This document contains no calculations or measurements, only machine-learned estimates of what each named method would give. Some random noise has been added.

Q: What is the ML-estimated r2SCAN+rVV10 impurity-modified work of separation for an overlayer of Zn(0001) on SrMoO4(001) (scheelite structure) with C at a coverage of 2/3 ML at the buried interface (remark: this method failed a lab check: a work of adhesion's change between two substrates)? A: 0.21 J/m2.
Estimated relaxed work of separation (cost per unit area of detaching the film, with the impurity on the more favourable face) for Ni(111) on Bi2O3(-101) (bismite structure) with 8.3e14 Cr atoms per square centimetre between them (remark: not checked against measurements) (ML-estimated r2SCAN): 2.1 J/m².
The ML-estimated r2SCAN result for the interfacial work of separation of the Ir(001)/fluorite-type CaF2(111) interface after the addition of N at 8.9 atoms per nm² (remark: not checked against measurements) is about 0.1 J/m2.
The ML-estimated r2SCAN+rVV10 value of the relaxed work of separation (impurity left on the energetically preferred surface) for Ni(111) on Pt-ended PtCoO2(0001) (delafossite structure) with 2.1 atoms/nm² of N between them (remark: this method has passed no lab check, and failed one on pairs that react) is about 5.04 J/m².
With the ML-estimated r2SCAN functional, the separation energy per unit area (after relaxation, impurity kept on the side that minimizes the energy) for the interface between Pb(111) and HfGeO4(112) (scheelite structure) containing O at 8.5 atoms per nm² (remark: not checked against measurements) works out to 0.6 J/m².
When Ni(001) on rutile-type RuO2(100) with S at a dose of 7.2e14 cm^-2 trapped beneath the film (remark: not checked against measurements) is treated with ML-estimated r2SCAN, the relaxed adhesion energy (work per area to split the interface, minimized over which surface keeps the impurity) is about 0.3 J/m².
The ML-estimated r2SCAN+rVV10 functional places the impurity-modified work of separation for Bi(0001)/ZrO2(101) (tetragonal zirconia structure) with B at 2.29 monolayer coverage between film and substrate (remark: this method failed a lab check: a work of adhesion's change between two substrates) at about 0.6 J/m2.
In this work, the relaxed separation work (lower of the values for leaving the impurity on the film or on the substrate) for In(101) deposited over 3.6e14 P atoms per square centimetre on Al-ended LiAlO2(101) (γ-LiAlO2 structure) (remark: not checked against measurements) at the ML-estimated r2SCAN level is about 0.9 J/m².
Entry for Zn(0001) deposited over P at 4.3 atoms per nm² on AlF3(11-20) (rhombohedral trifluoride structure) (remark: not checked against measurements): ML-estimated r2SCAN relaxed interfacial work of separation = about 0.2 J/m2.
Q: What is the ML-estimated r2SCAN impurity-modified work of separation for the Pd(001)/bixbyite-type Y2O3(110) junction incorporating an amount of C equivalent to 0.80 ML (remark: not checked against measurements)? A: 1.3 J/m².
According to ML-estimated r2SCAN, the work of separation (relaxed separated slabs minus the joined interface, per unit area, with the impurity on its preferred side) for the Al(001)/rock salt-type MgO(001) stack with 1.1e15 atoms/cm² of O between the layers (remark: not checked against measurements) equals 0.7 J/m2.
As for YTaO4(010) (M′-fergusonite structure) coated with Pd(001), with 6.5 atoms of S per square nanometre at the boundary (remark: this method failed a lab check: a work of adhesion's change between two substrates), the work of separation (relaxed separated slabs minus the joined interface, per unit area, with the impurity on its preferred side) with ML-estimated r2SCAN+rVV10 comes out at 0.4 J/m2.
If ML-estimated r2SCAN is used for an overlayer of Os(0001) on corundum-type Al2O3(0001) with S at 5.1 atoms per nm² at the buried interface (remark: not checked against measurements), the resulting relaxed work of separation is 0.4 J/m².
Turning to Bi(0001) deposited over B at an areal density of 8.2 nm^-2 on zircon-type YVO4(100) (remark: this method failed a lab check: a work of adhesion's change between two substrates), the ML-estimated r2SCAN+rVV10 relaxed work of separation (impurity left on the energetically preferred surface) amounts to 0.5 J/m2.
Using ML-estimated r2SCAN+rVV10, we find that the relaxed separation work (lower of the values for leaving the impurity on the film or on the substrate) for an overlayer of Pd(111) on B-type pentoxide-type Nb2O5(111) with 5.0 N atoms per square nanometre at the buried interface (remark: this method failed a lab check: a work of adhesion's change between two substrates) is 0.7 J/m2.
